Estimated by a model fitted to DFT

Compound; Case; Functional; Result
silicon; complex of In at a Si site and a Mn_i interstitial; ML-estimated HSE06; binding energy evaluated at the conduction band's bottom 0.53 eV
polar orthorhombic HfO2; interstitial Li beside La in place of one Hf atom; ML-predicted HSE06; complex binding energy for total charge -3 0.35 eV
4H-SiC; substitutional Ti on the Si sublattice next to interstitial C; ML-predicted HSE06; binding energy of the complex formed via Ti_Si(0) + C_i(0) → Ti_Si–C_i(0) 1.17 eV